Output of a DFT surrogate for materials that may not exist

the orthorhombic YGe3(010)/cubic ZnS(110) interface was studied in ML-r2SCAN+rVV10 (remark: this method failed a lab check), where its work of separation equals 1.46 J/m².
a-Te0.32Ge0.28Se0.21Sb0.19 was studied in ML-r2SCAN+rVV10 (remark: a learned potential made the glass), where its Young's modulus equals 24.4 GPa.
A V(O)^{0} center in yttrium tungstate (Y2W3O12) (C2, No. 5) (under oxygen-rich conditions) was studied in ML-r2SCAN, where its formation energy equals 5.03 eV.
The (111) face of InGaCo2 (Fm-3m, No. 225) was studied in ML-RPBE, where its adsorption energy of S by RPBE equals -1.38 eV.
MoCdRa2O6 (Fm-3m, No. 225) was studied in ML-r2SCAN, where its static dielectric constant equals 33.6.
Within ML-HSE06+SOC, the In0.0625Al0.625Ga0.3125As/GaAs0.4375Sb0.5625 interface grown on GaAs(001) (remark: this method failed a lab check) is found to have an electron barrier from the first layer into the second of -0.09 eV.
RhRuZr2 (Fm-3m, No. 225) was studied in ML-r2SCAN, where its formation energy equals -0.73 eV/atom.
amorphous Ge30S47W23 was studied in ML-r2SCAN+rVV10 (remark: a learned potential made the glass), where its Young's modulus equals 48.8 GPa.